Estimates for ideal, clean interfaces

CrSi2(10-10) [P6222] on top of SrSe(100) [Fm-3m]; ML-estimated r2SCAN+rVV10; interfacial work of separation 1.01 J m⁻²
TiAl3(001) [I4/mmm] on top of WSi2(110) [I4/mmm]; ML-estimated r2SCAN+rVV10; interfacial work of separation 4.03 J m⁻²
P63/mmc Hf2S(10-12) on Fm-3m SrTe(100); ML-estimated r2SCAN+rVV10 (remark: this method failed a lab check: work of separation); interfacial work of separation 1.09 J m⁻²
PtSb(10-10) [P63/mmc] on top of Pd7Se4(110) [P21212]; ML-estimated r2SCAN+rVV10; interfacial work of separation 1.68 J m⁻²
Hf5Al3N(10-10) [P63/mcm] on top of La2O3(110) [Ia-3]; ML-estimated r2SCAN+rVV10 (remark: this method failed a lab check: work of separation); interfacial work of separation 1.34 J m⁻²
Ti3O(0001) [P-31c] on top of B13C2(01-12) [R-3m]; ML-estimated r2SCAN+rVV10; interfacial work of separation 6.5 J m⁻²
TiTe2(0001) [P-3m1] on top of SrIn2O4(100) [Pnma]; ML-estimated r2SCAN+rVV10 (remark: this method failed a lab check: work of separation); interfacial work of separation 0.38 J m⁻²
Ce(001)/SrMoO3(110); ML-estimated r2SCAN+rVV10 (remark: this method has passed no lab check, and failed one on pairs that react); interfacial work of separation 2.89 J m⁻²
CuZn(110)/CaO(110); ML-estimated r2SCAN+rVV10 (remark: this method failed a lab check: a work of adhesion's change between two substrates); interfacial work of separation 1.41 J m⁻²
Hf(10-10) [P63/mmc] on top of NbSi2(0001) [P6222]; ML-estimated r2SCAN+rVV10; interfacial work of separation 4.06 J m⁻²
LaSn3(110) [Pm-3m] on top of TiS3(10-1) [P21/m]; ML-estimated r2SCAN+rVV10 (remark: this method failed a lab check: work of separation); interfacial work of separation 1.15 J m⁻²
NbN(100) [Fm-3m] on top of TiB2(10-12) [P6/mmm]; ML-estimated r2SCAN+rVV10; interfacial work of separation 4 J m⁻²
InGaN2(010) [Pmc21] [wurtzite (10-10)] on top of SrMoO4(101) [I41/a]; ML-estimated r2SCAN+rVV10; interfacial work of separation 0.82 J m⁻²
Yb(111) [Fm-3m] on top of CsPbF3(110) [Pm-3m]; ML-estimated r2SCAN+rVV10 (remark: this method failed a lab check: work of separation); interfacial work of separation 1.18 J m⁻²
ZnSe(111)A [F-43m] on top of ZrSe2(0001) [P-3m1]; ML-estimated r2SCAN+rVV10; interfacial work of separation 0.37 J m⁻²
Pmmn TaNi3(001) on Fm-3m KI(100); ML-estimated r2SCAN+rVV10 (remark: this method failed a lab check: work of separation); interfacial work of separation 0.57 J m⁻²
P6/mmm LaGa2(0001) on Pm-3m MgPd(111); ML-estimated r2SCAN+rVV10; interfacial work of separation 2.94 J m⁻²
Ta(110) [Im-3m] on top of HgPo(110) [Fm-3m]; ML-estimated r2SCAN+rVV10; interfacial work of separation 2.59 J m⁻²
Pt6Si5(001) [P21/m] on top of ZnV2O6(001) [C2/m]; ML-estimated r2SCAN+rVV10 (remark: this method failed a lab check: work of separation); interfacial work of separation 0.91 J m⁻²
Ti5Se4(100) [I4/m] on top of Ni3Se2(11-20) [R32]; ML-estimated r2SCAN+rVV10; interfacial work of separation 1.69 J m⁻²
In(101)/Pd2Si(10−11); ML-estimated r2SCAN+rVV10 (remark: this method has passed no lab check, and failed one on pairs that react); interfacial work of separation 1.94 J m⁻²
Fm-3m YH2(110) on F-43m GaN(110); ML-estimated r2SCAN+rVV10 (remark: this method failed a lab check: work of separation); interfacial work of separation 1.8 J m⁻²
Zr3Te(100) [I-4] on top of ThTe(110) [Pm-3m]; ML-estimated r2SCAN+rVV10; interfacial work of separation 2.02 J m⁻²
Tl(0001)/SrMoO4(112); ML-estimated r2SCAN+rVV10 (remark: this method failed a lab check: a work of adhesion's change between two substrates); interfacial work of separation 0.47 J m⁻²
TiTc(110) [Pm-3m] on top of Si(110) [Fd-3m]; ML-estimated r2SCAN+rVV10 (remark: this method failed a lab check: work of separation); interfacial work of separation 4.3 J m⁻²
CuZn(110)/Ta2Si(112); ML-estimated r2SCAN+rVV10 (remark: this method has passed no lab check, and failed one on pairs that react); interfacial work of separation 3.18 J m⁻²
Nb4O5(201) [P42/nmc] on top of C(0001) [P63/mmc]; ML-estimated r2SCAN+rVV10; interfacial work of separation 0.34 J m⁻²
Zr9S2(001) [I41/amd] on top of PdGa(100) [P213]; ML-estimated r2SCAN+rVV10; interfacial work of separation 3.23 J m⁻²
LaZn5(0001) [P6/mmm] on top of Ti2GaC(0001) [P63/mmc]; ML-estimated r2SCAN+rVV10; interfacial work of separation 4.18 J m⁻²
Ag2F(10-10) [P-3m1] on top of AgAlTe2(101) [I-42d]; ML-estimated r2SCAN+rVV10 (remark: this method failed a lab check: work of separation); interfacial work of separation 1.42 J m⁻²
Ca2Pt3O8(0001) [R-3m] on top of MoTe2(0001) [P63/mmc]; ML-estimated r2SCAN+rVV10; interfacial work of separation 0.45 J m⁻²
Pm-3m YMg(100) on P63/mmc Ti2AlN(0001); ML-estimated r2SCAN+rVV10; interfacial work of separation 2.96 J m⁻²